Approximate values from a learned model for possibly hypothetical materials (not calculations).

Within ML-HSE06, an Er self-interstitial in scheelite erbium orthovanadate (remark: further charges may be stable; 4f levels left out) is found to have a (0/+) defect level above the top of the valence band of 3.10 eV. An In dopant on a Cd site in Cd2Ge2As3P in C2 was studied in ML-r²SCAN+rVV10 with HSE06 band edges (remark: further charges may be stable), where its (0/+) defect level above the top of the valence band equals 0.79 eV. La on Ba's site in BaSrHgSn in P4/nmm was studied in ML-r²SCAN with HSE06 band edges (remark: further charges may be stable), where its (0/+) defect level above the top of the valence band equals 0.30 eV. Within ML-HSE06, a Mn dopant on a vanadium site in strontium pyrovanadate (Sr2V2O7) in C2/m (remark: further charges may be stable) is found to have a (0/+) defect level above the top of the valence band of 1.48 eV. Te vacancy in Ba2CaTe3 in P-3m1 was studied in ML-DD-RSH-CAM (remark: further charges may be stable), where its (0/+) defect level above the top of the valence band equals 2.43 eV. Within ML-HSE06, a Ca dopant on a K site in KBi2AgS4 in Cmc21 (remark: further charges may be stable) is found to have a (0/+) defect level above the top of the valence band of 1.49 eV. Within ML-r²SCAN with HSE06 band edges, a Nb dopant on a Ti site in Ga2ZnTiO6 in P21/m (remark: further charges may be stable) is found to have a (0/+) defect level above the top of the valence band of 3.66 eV. An I dopant on a Se site in BaZnSn2Se6 in C2/c was studied in ML-r²SCAN+rVV10 with HSE06 band edges (remark: further charges may be stable), where its (0/+) defect level above the top of the valence band equals 1.35 eV. Within ML-r²SCAN with HSE06 band edges, interstitial F in KPF6 in R-3 (remark: further charges may be stable) is found to have a (0/+) defect level above the top of the valence band of 1.21 eV. Within ML-r²SCAN with HSE06 band edges, the H interstitial in Sn3GeO8 in Immm (remark: further charges may be stable) is found to have a (0/+) defect level above the top of the valence band of 2.84 eV. An O-site vacancy in RbK2VO4 in I-42m was studied in ML-r²SCAN with HSE06 band edges (remark: further charges may be stable), where its (0/+) defect level above the top of the valence band equals 3.25 eV. A Cl antisite on the S site in C10H8Cl3NOS in P-1 was studied in ML-DD-RSH-CAM (remark: further charges may be stable), where its (0/+) defect level above the top of the valence band equals 1.91 eV. A C dopant on an O site in scandium niobate (ScNbO4) in Pnc2 was studied in ML-r²SCAN with HSE06 band edges (remark: further charges may be stable), where its (0/+) defect level above the top of the valence band equals 3.18 eV. A Br dopant on a S site in lapieite (CuNiSbS3) was studied in ML-r²SCAN with HSE06 band edges (remark: further charges may be stable), where its (0/+) defect level above the top of the valence band equals 0.89 eV. A Sb dopant on a Ge site in Y3CuGeS7 in P63 was studied in ML-r²SCAN with HSE06 band edges (remark: further charges may be stable), where its (0/+) defect level above the top of the valence band equals 1.59 eV. Within ML-HSE06, a vanadium dopant on a Ge site in Ba2Ge in Pnma (remark: further charges may be stable) is found to have a (0/+) defect level above the top of the valence band of 0.10 eV.